These calculated values have been blurred a little, so none is exact.

Based on approximate r²SCAN, the ΔE_seg per defect for a Σ11(332) CSL boundary in W decorated with P in interstice 2 and O in interstice 3 is estimated at -2.4 eV.
The p-type SBH for tetragonal PtS(101) with a CsCl-type HoHg(110) overlayer (remark: this method failed a lab check: a barrier's change between two metals on one substrate; 4f levels left out), according to approximate r2SCAN+rVV10 with HSE06 band edges, is 1.38 eV.
Method: approximate HSE; property: Em (3D); structure: Mo diffusing interstitially in 3C-silicon carbide (F4̄3m, q = +1, unpaired electrons: 1); value: 1.86 eV.
Here the ΔEm for migration in the (0 0 1) plane for vacancy-mediated Nb diffusion on the Ti sublattice in hcp titanium (P6₃/mmc) is given by approximate r²SCAN as 0.41 eV.
Question: For S incorporated on the As sublattice at the In₀.₅Al₀.₅As-on-In₀.₅Ga₀.₅As(001) interface (1.44×10¹⁴ per cm²), what is the dopant energy at the interface relative to that in bulk In₀.₅Al₀.₅As in approximate r²SCAN? Answer: about -0.04 eV.
Modelling C on S's site next to C on S's site in 2H-MoS2 (P63/mmc) with approximate HSE, one finds that the complex binding energy (energy cost of separating the pair) for C(S)⁰ + C(S)⁰ → (C(S)-C(S))⁰ is about 0.8 eV.
In the approximate HSE description of interstitial F at the In₀.₅Ga₀.₅P/GaAs(001) interface (1.56×10¹⁴ per cm²), the energy of an interstitial at the interface relative to the main interface site is 0.0 eV.
With exchange and correlation described by approximate HSE06 + SOC, the energy change on segregation from the bulk for wide sample 1 of the Si₀.₅Ge₀.₅/amorphous Ti₀.₅₀(Si,Ge)0.50 interface with Se in place of Si at site 1 of layer 1 (surrounded by 2 Ge and 2 Si) is -1.87 eV.
The approximate r²SCAN functional places the (1+/0) thermodynamic transition level above the valence band edge for Zn on Si's site next to interstitial Cu in diamond cubic Si (Fd-3m) at -0.04 eV.
Applied to a Cl atom occupying an O lattice site adjacent to an Al atom occupying a Zr lattice site (Cl(O)–Al(Zr)) in baddeleyite (zirconia), approximate HSE gives the metastable (3+/2+) thermodynamic transition level below the conduction band edge as about 5.24 eV.
Result for a missing B atom adjacent to a S atom occupying a N lattice site (v(B)–S(N)) in zinc-blende boron nitride, approximate r²SCAN level, relative energy of the most stable configuration found at 2.99 Å separation (q = -2, closest pair set to zero): about 1.8 eV.
Result for a film of cubic Ge(111) on trigonal CaSb₂O₆(101̄1), approximate r2SCAN+rVV10 with HSE06 band edges level, valence-band edge of Ge above that of CaSb₂O₆: about 4.16 eV.
In this work, the conduction-band edge of GaS above that of WSSe for GaS on WSSe at the approximate r2SCAN+rVV10 with HSE06 band edges level is -0.06 eV.
For vacancy-mediated B diffusion on the La sublattice in hexagonal lanthanum oxide (P3̄m1, q = -3), we find the approximate HSE highest solute-jump saddle-point energy Esp to be 1.4 eV.
